Machine-learning estimates, not calculations

* Si-I, I-S pair (ISi–SSi): ML-HSE06 pairing energy for Fermi energy at the conduction band edge (isolated defects minus complex) 2.22 eV
* β-Si3N4 (P63/m, No. 176), Al-Lu pair (AlSi–LuSi): surrogate HSE06 (remark: shallow levels aren't counted) (0/+) level relative to the valence band maximum 0.11 eV